Estimated by a model fitted to DFT

With estimated HSE06, we obtain for the Cr interstitial immediately neighbouring Se occupying one As site in zinc-blende GaAs (F-43m) (remark: shallow levels aren't counted) a +2/+1 charge-state transition energy above the VBM of 0.54 eV.
With estimated HSE06, we obtain for a complex of a single Zn atom replacing Si and the F interstitial at nearest-neighbour separation in 4H-SiC a binding energy with pair and constituents neutral of 2.9 eV.
With surrogate HSE06, we obtain for the nearest-neighbour configuration of one Sr atom in place of a host Be atom and N on the O sublattice in wurtzite BeO a fixed-charge binding energy for N_O(-1) + Sr_Be(-2) → N_O–Sr_Be(-3) of -0.72 eV.
Calculations on the Ca-on-Ga substitution as a nearest neighbour of Mo at a site normally held by Ga in β-Ga2O3 with estimated HSE06 yield an energy lowering upon pairing, Ca_Ga(-1) + Mo_Ga(+3) → Ca_Ga–Mo_Ga(+2) of 1.31 eV.
With ML-predicted HSE06, we obtain for Te on O's site next to interstitial F in HfZrO4 (Pc) (an ordered alloy) a E_B (neutral) of 1.52 eV.
With ML-estimated HSE06, we obtain for F at an interstitial site and one N atom in an interstitial position on neighbouring sites in bixbyite In2O3 (remark: shallow levels aren't counted) a transition level for -1/-2 relative to the VBM of 2.59 eV.
With surrogate HSE06, we obtain for the B_Si-N_i pair in zinc-blende SiGe (F-43m) (an ordered alloy) (remark: shallow levels aren't counted) a position of the 0/-1 level above the VBM of 0.67 eV.
Calculations on interstitial Al beside C replacing an Al atom in α-Al2O3 with ML-HSE06 (remark: shallow levels aren't counted) yield an energy of the -2/-3 transition above the valence band top of 7.59 eV.
With ML-estimated HSE06, we obtain for the P_O-V_Zn complex in wurtzite ZnO (P63mc) a binding energy with the Fermi level at the conduction band's bottom of 0.19 eV.
With ML-HSE06, we obtain for the Al_Si-Pd_Si pair in diamond cubic Si (Fd-3m) a neutral binding energy of 1.27 eV.
With ML-predicted HSE06, we obtain for the first-neighbour pair formed by a vacant Zr site and the Zr vacancy in baddeleyite (ZrO2) a neutral-state association energy of 1.06 eV.
With ML-predicted HSE06, we obtain for the nearest-neighbour configuration of a single F atom replacing O and an interstitial Be atom in cuprite Cu2O a binding energy (positive if they attract) (Fermi level at the conduction band's bottom) of 0.57 eV.
With surrogate HSE06, we obtain for B on Ga's site next to Na on Ga's site in wurtzite GaN (remark: shallow levels aren't counted) a 0/-1 charge-state transition energy above the VBM of 0.7 eV.
Calculations on Cd on the Si sublattice directly beside one C atom in an interstitial position in orthorhombic Si2N2O with ML-estimated HSE06 (remark: shallow levels aren't counted) yield a transition level above valence band (-1/-2) of 4.24 eV.
With ML-estimated HSE06, we obtain for a nitrogen atom occupying a fluorine site beside substitutional lithium on the calcium sublattice in fluorite CaF2 (remark: shallow levels aren't counted) a transition level above valence band (+4/+3) of 0.52 eV.
Calculations on a complex of an I atom occupying a Te site and a Te vacancy in zinc-blende ZnTe with ML-HSE06 yield a binding energy (Fermi level at the valence band's top) of -0.46 eV.
Calculations on Lu on Hf's site next to a vacancy of Hf in monoclinic HfO2 with estimated HSE06 yield a binding energy for Lu_Hf(-1) + v_Hf(0) → Lu_Hf–v_Hf(-1) of 0.25 eV.
Calculations on P on O's site next to interstitial Na in argutite (GeO2) with ML-HSE06 (remark: shallow levels aren't counted) yield a +6/+4 level relative to the VBM of 0.64 eV.
Calculations on the F_O-Lu_Mg complex in B1 MgO with ML-HSE06 yield a defect-pair binding energy for F_O(+1) + Lu_Mg(0) → F_O–Lu_Mg(+1) of 0.16 eV.
With ML-predicted HSE06, we obtain for a F interstitial beside an Al atom occupying a C site in diamond (remark: shallow levels aren't counted) a location of ε(-1/-2) above the valence band edge of 3.2 eV.
Calculations on migration of interstitial Ge in LaAlO3 (R-3c) (rhombohedral, charge 0) with ML-predicted r2SCAN yield a migration barrier of 1.12 eV.
Calculations on the C_O substitutional defect and Zn on the Sc sublattice side by side in cubic Sc2O3 with ML-HSE06 (remark: shallow levels aren't counted) yield a thermodynamic charge transition level (+1/-1) from the valence band of 3.63 eV.
With surrogate HSE06, we obtain for Sr occupying one Si site with P occupying one Si site as its nearest neighbour in quartz (SiO2) (P3221) (remark: shallow levels aren't counted) a +2/+1 charge-state transition energy above the VBM of 0.64 eV.
With surrogate HSE06, we obtain for Zr replacing a Si atom beside an Al atom occupying a Si site in β-Si3N4 a binding energy, neutral complex from neutral partners of 0.07 eV.
With surrogate HSE06, we obtain for a nearest-neighbor pair of substitutional Sn on the Ga sublattice and La substituting for Ga in InGaZnO4 (P2/m) (an ordered alloy) (remark: shallow levels aren't counted) a CBM-referenced depth of ε(+2/+1) of 2.91 eV.
Calculations on one Cd atom in place of a host Ga atom with N on the P sublattice as its nearest neighbour in zinc-blende GaP with surrogate HSE06 yield a binding energy of the neutral pair of 0.41 eV.
With ML-HSE06, we obtain for Sr interstitial, q = +2 in Ge (Fd-3m) (diamond-cubic) a rate-limiting migration barrier of 1.49 eV.
Calculations on Hf substituting for Zn immediately neighbouring Al occupying one Zn site in zinc-blende ZnS with estimated HSE06 yield a charge-neutral pair binding energy of 0.17 eV.
Calculations on the V_Sn-Cl_i complex in rutile SnO2 with ML-estimated HSE06 (remark: shallow levels aren't counted) yield a E(+2/+1) − E_VBM of 0.43 eV.
With ML-predicted r2SCAN, we obtain for S on O moving with a neighbouring V_O in charge state +2 in Y2O3 (bixbyite) a migration barrier of 1.92 eV.
Calculations on O on Ti's site next to P on Sr's site in tetragonal SrTiO3 with ML-predicted HSE06 yield a binding energy (positive if they attract) (O_Ti(-2) + P_Sr(-1) → O_Ti–P_Sr(-3)) of 0.93 eV.
Calculations on Ge_Zn bound to a nearest-neighbour Zn vacancy in the 0 charge state in zinc-blende ZnSe with ML-predicted HSE06 yield an energy barrier for diffusion (excluding formation) of 1.83 eV.